In0.375Ga0.625As0.3125P0.6875/AlAs1−xSbx (x = 0.3125) heterostructure (substrate: AlAs0.875Sb0.125(001)) by ML-HSE06 with spin–orbit coupling (remark: this method failed a lab check) => conduction band lineup (second layer measured from the first layer) 0.20 eV
In0.125Ga0.875As0.9375Sb0.0625/AlAs0.75P0.125Sb0.125 heterostructure (substrate: GaAs(001)) by ML-HSE06 with spin–orbit coupling (remark: this method failed a lab check) => conduction band lineup (second layer measured from the first layer) 0.18 eV
InxGa1−xAs (x = 0.8125)/In0.625Al0.375As0.75P0.25 heterostructure (substrate: InAs(001)) by ML-HSE06 with spin–orbit coupling (remark: this method failed a lab check) => conduction band lineup (second layer measured from the first layer) 0.57 eV
GaAs0.1875P0.75Sb0.0625/ZnSe1−xTex (x = 0.1875) heterostructure (substrate: GaP(001)) by ML-HSE06 with spin–orbit coupling (remark: this method failed a lab check) => conduction band lineup (second layer measured from the first layer) -0.09 eV
Al0.25Ga0.75As0.4375P0.5625/AlxGa1−xP (x = 0.8125) heterostructure (substrate: GaAs(001)) by ML-HSE06 with spin–orbit coupling (remark: this method failed a lab check) => conduction band lineup (second layer measured from the first layer) -0.42 eV
Hg0.125Cd0.125Mg0.75Te/MgSe0.125Te0.875 on Zn0.1875Cd0.8125Te(001) by ML-HSE06 with spin–orbit coupling (remark: this method failed a lab check) => conduction band lineup (second layer measured from the first layer) 0.42 eV
Si0.25Ge0.75/Si0.46875Ge0.53125 on Si(001) by ML-HSE06 with spin–orbit coupling (remark: this method failed a lab check) => conduction band lineup (second layer measured from the first layer) -0.08 eV
GaAs/In0.625Al0.125Ga0.25As0.6875Sb0.3125 on GaAs(110) by ML-HSE06 with spin–orbit coupling (remark: this method failed a lab check) => conduction band lineup (second layer measured from the first layer) -0.27 eV